Machine-learning estimates, not calculations

P-31c Ti6O(10-10) deposited on Pm-3n Mo3Ge(100) / surrogate r²SCAN+rVV10 / work of separation per unit area: 4.86 J/m2
Cmc21 WP2(111) on Pm-3m BaNbO3(110) / surrogate r²SCAN+rVV10 / work of separation per unit area: 1.37 J/m2
P6_222 TaGe2(10-10) deposited on I-42d CuAlSe2(101) / surrogate r²SCAN+rVV10 (remark: this method failed a lab check: work of separation) / work of separation per unit area: 1.35 J/m2
I-42d ZnSnSb2(110) deposited on Pm-3m CsBr(110) / surrogate r²SCAN+rVV10 / work of separation per unit area: 0.26 J/m2
I4/mmm Ca2ZnN2(001) deposited on P4_2/nmc ZrO2(100) / surrogate r²SCAN+rVV10 / work of separation per unit area: 2.06 J/m2
Immm Nb3B4(001) on Cmcm HfGe2(010) / surrogate r²SCAN+rVV10 / work of separation per unit area: 3.75 J/m2
Fm-3m ZrN(100) deposited on Pm-3n Mo3Si(110) / surrogate r²SCAN+rVV10 / work of separation per unit area: 3.16 J/m2
P-42_1c Pd4S(100) deposited on I4/mcm TiSb2(101) / surrogate r²SCAN+rVV10 / work of separation per unit area: 3.1 J/m2
I4/mmm MoSi2(101) deposited on Fm-3m Pt(110) / surrogate r²SCAN+rVV10 / work of separation per unit area: 4.67 J/m2
Pbcn V2C(110) deposited on P4_2/nmc ZrO2(100) / surrogate r²SCAN+rVV10 (remark: this method failed a lab check: work of separation) / work of separation per unit area: 3.35 J/m2
Cmcm VB(010) on Fm-3m La(100) / surrogate r²SCAN+rVV10 / work of separation per unit area: 2.95 J/m2
Fm-3m Ir(111) on P63/mmc PtSn(10-11) / surrogate r²SCAN+rVV10 / work of separation per unit area: 3.19 J/m2
Pmn2_1 TaIrTe4(001) deposited on F-43m CuBr(110) / surrogate r²SCAN+rVV10 (remark: this method failed a lab check: work of separation) / work of separation per unit area: 0.21 J/m2
Pmc21 InGaN2(010) [wurtzite (10-10)] on I4/mmm CaO2(001) / surrogate r²SCAN+rVV10 / work of separation per unit area: 1.01 J/m2
Pm-3n W(100) on Pnma Co2Si(001) / surrogate r²SCAN+rVV10 / work of separation per unit area: 5.51 J/m2
Pnma Ir3Si4(100) deposited on P-6m2 WN(10-10) / surrogate r²SCAN+rVV10 / work of separation per unit area: 1.94 J/m2
Im-3m W(110) on Pm-3m NiAl(110) / surrogate r²SCAN+rVV10 / work of separation per unit area: 4.57 J/m2
Fd-3m LaRh2(100) deposited on I-42m Cu2WS4(001) / surrogate r²SCAN+rVV10 (remark: this method failed a lab check: work of separation) / work of separation per unit area: 1.73 J/m2
I4/mcm Ir3Si(110) on Pm-3m TbMg(100) / surrogate r²SCAN+rVV10 / work of separation per unit area: 4.9 J/m2
Im-3m Li(110) deposited on P6_3/mmc Be(0001) / surrogate r²SCAN+rVV10 / work of separation per unit area: 2.05 J/m2
Fd-3m HfW2(100) on Pm-3m HoTl(110) / surrogate r²SCAN+rVV10 / work of separation per unit area: 3.51 J/m2
Pm-3m YbPd(111) on Pm-3m UO3(100) / surrogate r²SCAN+rVV10 (remark: this method failed a lab check: work of separation) / work of separation per unit area: 2.51 J/m2
Pnma NiSi(011) deposited on Cmc2_1 Rb2Se3(110) / surrogate r²SCAN+rVV10 (remark: this method failed a lab check: work of separation) / work of separation per unit area: 0.74 J/m2
Cu3Au(111) on Nb2O5(111) (B-type pentoxide structure) / surrogate r²SCAN+rVV10 (remark: this method failed a lab check: a work of adhesion's change between two substrates) / interface separation energy: 0.89 J/m2
Pm-3n Mo3Si(111) deposited on P-3m1 PtTe2(0001) / surrogate r²SCAN+rVV10 / work of separation per unit area: 2.36 J/m2
Fd-3m YRh2(100) deposited on P2_1/c TaON(100) / surrogate r²SCAN+rVV10 (remark: this method failed a lab check: work of separation) / work of separation per unit area: 2.25 J/m2
Pbam Ru5Si3(010) on P-3m1 Tm2O2S(0001) / surrogate r²SCAN+rVV10 (remark: this method failed a lab check: work of separation) / work of separation per unit area: 1.7 J/m2
P6422 TaSi2(0001) on I4/mmm Na2HgO2(110) / surrogate r²SCAN+rVV10 (remark: this method failed a lab check: work of separation) / work of separation per unit area: 2.32 J/m2
Pm-3m HfRu(110) deposited on P-3m1 CaI2(0001) / surrogate r²SCAN+rVV10 (remark: this method failed a lab check: work of separation) / work of separation per unit area: 0.22 J/m2
P6_422 TaSi2(10-10) deposited on P-3m1 Ta2C(0001) / surrogate r²SCAN+rVV10 / work of separation per unit area: 4.35 J/m2
Cmcm VB(010) on F-43m GaP(100) / surrogate r²SCAN+rVV10 (remark: this method failed a lab check: work of separation) / work of separation per unit area: 3.57 J/m2
Ni(001)/B-ended MgB2(0001) interface / surrogate r²SCAN+rVV10 (remark: this method has passed no lab check, and failed one on pairs that react) / interface separation energy: 5.28 J/m2